Surrogate-model predictions

Q: What does ML-predicted HSE06 give for the (Ge_Si + H_i) complex in 4H-silicon carbide?
A: The Eb for neutral pair from neutral constituents (positive if bound) is 0.01 eV.

Q: What does ML-predicted HSE06 give for the (Sr_Hf + Be_i) complex in monoclinic hafnium oxide (remark: shallow levels aren't counted)?
A: The (0/2−) transition level below the conduction band is 0.87 eV.

Q: What does surrogate HSE06 give for the (F_i + K_i) complex in alpha-quartz silica?
A: The Eb for neutral pair from neutral constituents (positive if bound) is 6.95 eV.

Q: What does ML-estimated HSE06 give for the (Be_In + La_In) complex in bixbyite indium oxide [Ia-3, #206]?
A: The Eb for Fermi level at the host's own trapped hole's level (positive if bound) is 0.53 eV.

Q: What does ML-predicted r2SCAN give for migration of the palladium interstitial in θ-alumina [C2/m, #12] (q=+1)?
A: The migration barrier is 0.36 eV.

Task: estimate the ML-estimated r2SCAN result for migration of the bismuth interstitial in zinc blende ZnTe [F-43m, #216] (q=+3).
Answer: migration barrier 1.27 eV

Task: estimate the surrogate HSE06 result for migration of the cobalt interstitial in tetragonal zirconia [P42/nmc, #137] (q=0).
Answer: migration barrier 1.56 eV

Q: What does ML-predicted HSE06 give for the tin–vacancy pair moving on the silicon sublattice in diamond-cubic silicon [Fd-3m, #227] (q=+1)?
A: The migration barrier is 1.77 eV.

Task: estimate the ML-HSE06 result for Ag on Ga's site next to Mo on Ga's site in β-Ga2O3 [C2/m].
Answer: Eb for (Ag_Ga-Mo_Ga)^{×} from Ag_Ga′′ + Mo_Ga^{••} (positive if bound) 1.73 eV

Task: estimate the ML-estimated HSE06 result for the (Pt_C + S_C) complex in diamond (carbon).
Answer: Eb for neutral pair from neutral constituents (positive if bound) 4.78 eV